Compound  Space group  Functional  Hole effective mass mh* [mₑ]
Bi3O4At  P4/mmm  ML-r2SCAN meta-GGA  0.67